About these data: all values are estimated by a machine-learned model of the named method and are neither calculated nor measured. Some random noise has been added.

Result for one Al atom in place of a host Si atom at the plane of contact between Mo8P5 and Si(111) (remark: an idealized interface), ML-r2SCAN level, bulk-to-interface segregation energy: -1.4 eV.
[ML-HSE06] The binding energy (separated minus paired, all defects neutral) for the N interstitial as a nearest neighbour of the Ba-on-Ge substitution in germanium is 2.0 eV.
System: a vacant site bordered by one Ga and three S in substitutional positions in germanium (remark: all defects neutral); functional: ML-HSE06; total binding energy: 6.7 eV.
For one Sb atom in place of a host Si atom at the interface between YPt2 and Si(001) (remark: an idealized interface), the interfacial segregation energy expected from ML-r2SCAN is -1.1 eV.
